Rough figures, taken from calculations and perturbed at random

Y on the La sublattice and one Si atom in place of a host La atom side by side in hexagonal La2O3 was studied in approximate HSE06 (remark: Si_La–Y_La(-1) has rearranged away from the named sites; the host may rearrange around Si_La–Y_La(-1)), where its energy of the +1/-1 transition below the conduction band bottom equals 0.24 eV.
Within approximate HSE06, O on the N site next to an O interstitial in β-Si3N4 is found to have a ε(0/-1) measured down from the conduction band edge of 4.6 eV.
The La_Ca-O_F complex in α-CaF2 was studied in approximate HSE06 (remark: the host may rearrange around La_Ca–O_F(-2)), where its depth of the 0/-2 level below the CBM equals 0.57 eV.
N on O's site in rock-salt MgO was studied in approximate HSE06, where its distance of the +3/+1 level below the conduction band equals 5.74 eV.
Within approximate HSE06, B occupying one Si site adjacent to substitutional F on the O site in Si2N2O (Cmc21) (remark: B_Si–F_O(-2) is lower with its parts further apart; the host may rearrange around B_Si–F_O(-2)) is found to have a 0/-2 transition level relative to the CBM (downward) of 1.39 eV.
Within approximate HSE06, W at a Hf site in ferroelectric orthorhombic HfO2 is found to have a transition level below conduction band (+1/0) of 2.45 eV.
The N-on-O substitution next to the Li-on-Ga substitution in β-Ga2O3 was studied in approximate HSE06, where its +1/0 level below the conduction band minimum equals 2.31 eV.
A Si vacancy beside a missing O atom in hafnon, HfSiO4 was studied in approximate HSE06 (remark: v_O–v_Si(+2) can rearrange into a lower defect; the host may rearrange around v_O–v_Si(+2); the host may rearrange around v_O–v_Si(+1); v_O–v_Si can rearrange into a lower defect), where its ε(+2/+1) measured down from the conduction band edge equals 6.29 eV.